{"compound": "a-Al2O3 covered by Pb3Mo, with 7 interfacial O atoms per nm²", "method": "ML-r2SCAN", "remark": "a learned potential made the glass", "unrelaxed work of separation [J m-2]": 1.99}
{"compound": "PdZn on amorphous HfO2 with 2 O/nm² between them", "method": "ML-r2SCAN", "remark": "a learned potential made the glass", "unrelaxed work of separation [J m-2]": 2.33}
{"compound": "crystalline Hf3PbN4 on amorphous HfO2", "method": "ML-r2SCAN", "remark": "a learned potential made the glass", "unrelaxed work of separation [J m-2]": 1.76}
{"compound": "a-HfO2 covered by crystalline TaWN2", "method": "ML-r2SCAN", "remark": "a learned potential made the glass", "unrelaxed work of separation [J m-2]": 1.36}
{"compound": "a-HfO2 covered by crystalline Ti3TaN4", "method": "ML-r2SCAN", "remark": "a learned potential made the glass", "unrelaxed work of separation [J m-2]": 1.91}
{"compound": "crystalline NbYC2 on amorphous Al2O3", "method": "ML-r2SCAN", "remark": "a learned potential made the glass", "unrelaxed work of separation [J m-2]": 2.58}
{"compound": "a-ZrO2 covered by crystalline W3Au", "method": "ML-r2SCAN", "remark": "a learned potential made the glass", "unrelaxed work of separation [J m-2]": 2.86}
{"compound": "a-Al2O3 covered by RhIr", "method": "ML-r2SCAN", "remark": "a learned potential made the glass", "unrelaxed work of separation [J m-2]": 1.40}
{"compound": "a-Al2O3 covered by largely disordered HfRu, with 7 interfacial O atoms per nm²", "method": "ML-r2SCAN", "remark": "a learned potential made the glass", "unrelaxed work of separation [J m-2]": 3.36}
{"compound": "a-Al2O3 covered by GaLa, with 2 interfacial O atoms per nm²", "method": "ML-r2SCAN", "remark": "a learned potential made the glass", "unrelaxed work of separation [J m-2]": 2.73}
{"compound": "a-ZrO2 covered by GaPb, with 2 interfacial O atoms per nm²", "method": "ML-r2SCAN", "remark": "a learned potential made the glass", "unrelaxed work of separation [J m-2]": 1.52}
{"compound": "a-Al2O3 covered by Sb3Sr", "method": "ML-r2SCAN", "remark": "a learned potential made the glass", "unrelaxed work of separation [J m-2]": 1.05}